Approximate values: calculated results with some random noise added.

When a complex of Zr-site Hf and an O vacancy (HfZr–VO) in monoclinic ZrO2 (No. 14) is treated with approximate r²SCAN, the lowest energy found relative to the nearest-neighbour configuration for defects 3.61 Å apart in charge state +2 is about -0.07 eV.
For Mg on Zn's site next to N on O's site in InGaZnO4 (P2/m, an ordered alloy), the approximate r²SCAN lowest energy found relative to the nearest-neighbour configuration for defects 3.79 Å apart in charge state -1 is about -0.2 eV.
Turning to C on O's site next to Zr on Hf's site in monoclinic HfO2 (P21/c), the approximate r²SCAN lowest energy found relative to the nearest-neighbour configuration for defects 4.6 Å apart in charge state -2 amounts to -0.03 eV.
Method: approximate r²SCAN; property: lowest energy found relative to the nearest-neighbour configuration for defects 2.95 Å apart in charge state 0; structure: a complex of an Al substitutional and an As substitutional (AlC–AsC) in cubic C (No. 227); value: about -1.38 eV.
Property: lowest energy found relative to the nearest-neighbour configuration for defects 3.74 Å apart in charge state +1; system: B on Ga's site next to O on N's site in wurtzite GaN (P63mc); approximate r²SCAN value: 0.2 eV.
The approximate r²SCAN prediction for the lowest energy found relative to the nearest-neighbour configuration for defects 4.57 Å apart in charge state 0 of F on O's site next to N on O's site in cubic Y2O3 (Ia-3) is about 0.16 eV.
Approximate r²SCAN lowest energy found relative to the nearest-neighbour configuration for defects 3.85 Å apart in charge state -1 for a complex of a C substitutional and an In substitutional (CSi–InSi) in Si: about 0.66 eV.
[approximate r²SCAN] The lowest energy found relative to the nearest-neighbour configuration for defects 4.27 Å apart in charge state -2 for C on O's site next to Ti on Zr's site in monoclinic ZrO2 (P21/c) is 0.6 eV.
The approximate r²SCAN value of the lowest energy found relative to the nearest-neighbour configuration for defects 3.61 Å apart in charge state +1 for a complex of Si-site Be and C-site F (BeSi–FC) in 4H-SiC is about 2.02 eV.
In the case of a complex of O-site N and Ge-site Si (NO–SiGe) in alpha-quartz GeO2, the lowest energy found relative to the nearest-neighbour configuration for defects 3.42 Å apart in charge state -1 from approximate r²SCAN is -0.50 eV.
In this work, the lowest energy found relative to the nearest-neighbour configuration for defects 5.91 Å apart in charge state -2 for Mg on In's site next to Mg on In's site in zinc-blende InP (F-43m) at the approximate r²SCAN level is -0.05 eV.
The approximate r²SCAN value of the lowest energy found relative to the nearest-neighbour configuration for defects 3.85 Å apart in charge state +1 for a complex of an As substitutional and a Ge substitutional (AsSi–GeSi) in Si is about -0.15 eV.
Question: For a complex of C-site B and C-site Cl (BC–ClC) in 4H-SiC (No. 186), what is the lowest energy found relative to the nearest-neighbour configuration for defects 4.36 Å apart in charge state +2 in approximate r²SCAN? Answer: 0.52 eV.
According to approximate r²SCAN, the lowest energy found relative to the nearest-neighbour configuration for defects 3.75 Å apart in charge state +3 for a complex of Zr-site Nb and an O vacancy (NbZr–VO) in m-ZrO2 equals 0.1 eV.
Next is a complex of O-site F and Hf-site W (FO–WHf) in monoclinic ZrHfO4 (No. 7, alloy in an ordered configuration), where approximate r²SCAN puts the lowest energy found relative to the nearest-neighbour configuration for defects 4.74 Å apart in charge state +3 at -0.20 eV.
Based on approximate r²SCAN, the lowest energy found relative to the nearest-neighbour configuration for defects 3.53 Å apart in charge state +1 for Al on Ga's site next to F on O's site in beta-Ga2O3 (C2/m) is estimated at about -0.3 eV.
